About these data: all values are estimated by a machine-learned model of the named method and are neither calculated nor measured. Some random noise has been added.

The estimated DFT-HSE06 data give the E_bind for neutral pair from neutral constituents (energy cost of separating the pair) for the Na(i)–Ag(Ga) complex in alpha-GaN as about 3.72 eV.
Estimated DFT-r2SCAN puts the dopant segregation energy (positive if the dopant prefers the semiconductor interior to every interface site) for the Al_i defect located at the Si (001)/NiGa (CsCl type) boundary (remark: an idealized interface) at -2.4 eV.
Here the binding energy E$_{b}$ for neutral pair from neutral constituents (isolated defects minus complex) for vanadium in an interstitial position neighboring chlorine in an interstitial position in α-Ge is given by estimated DFT-HSE06 as 0.52 eV.
System: the LaGe/SiGe (110) heterointerface hosting interstitial Co (remark: an idealized interface); functional: estimated DFT-r2SCAN; solute segregation energy (energy with the dopant at its preferred interface site less that with it in the semiconductor): -1.6 eV.
Here the segregation energy (minimum dopant energy over interface sites minus its energy within the semiconductor) for an interstitial O atom at the junction of Ta₅Si₃ (relaxed from COD 1528331) and Ge (001) (remark: an idealized interface) is given by estimated DFT-r2SCAN as about -1.7 eV.
Here the pair binding energy (neutral pair from neutral constituents, positive means attraction) for a pair made of a Ti atom occupying a Si lattice site and interstitial Li in orthorhombic Si2N2O (Cmc2_1, #36) is given by estimated DFT-HSE06 as about 1.2 eV.
The estimated DFT-HSE06 number for the pairing energy (neutral pair from neutral constituents, positive means attraction) of the $\mathrm{F_{Te}}$–$\mathrm{W_{i}}$ complex in CdTe is 1.5 eV.
For the work of separation after relaxation of Ir (001) deposited over 1.1e15 atoms/cm² of H on Y₂O₃ (110) (remark: this method failed a lab check: a work of adhesion's change between two substrates), estimated r2SCAN+rVV10 yields 1.1 J m-2.
Turning to the Be–vacancy complex (Be_Sr–V_Ti) in tetragonal O3SrTi (I4/mcm), the estimated DFT-HSE06 association energy for neutral defects (energy cost of separating the pair) amounts to 2.0 eV.
Using estimated r2SCAN+rVV10, we find that the interfacial work of separation (both surfaces relaxed, impurity retained by the one that binds it more strongly) for the interface between Pd (001) and rutile-structured TiO₂ (110) containing 1.4e15 atoms/cm² of B (remark: this method failed a lab check: a work of adhesion's change between two substrates) is 1.4 J m-2.
The estimated DFT-r2SCAN relaxed separation energy per unit area for LiTaO₃ (101̄0) coated with V (110), with 1/4 ML of C at the boundary (remark: not checked against measurements) is 1.80 J m-2.
With the estimated DFT-r2SCAN functional, the relaxed work of separation (impurity left on the energetically preferred surface) for the W (110)/Nb₂O₅ (111) stack with Cl at a dose of 1.4e15 cm^-2 between the layers (remark: not checked against measurements) works out to about 0.10 J m-2.
With estimated DFT-HSE06, the E_bind (neutral pair from neutral constituents, energy cost of separating the pair) for Al(i)–Mo(Ge) in diamond-cubic Ge (Fd-3m, No. 227) is about 2.1 eV.
Evaluating the impurity-modified work of separation for a film of Cu (111) on rutile-structured TiO₂ (110) with 9.1 atoms of N per square nanometre at the interface (remark: not checked against measurements) with estimated DFT-r2SCAN gives 0.2 J m-2.
Applied to the As_Si substitutional defect at the plane of contact between Ru and Si (110) (remark: an idealized interface), estimated DFT-r2SCAN gives the segregation energy (dopant energy at the best interface site minus that inside the semiconductor) as about -0.8 eV.
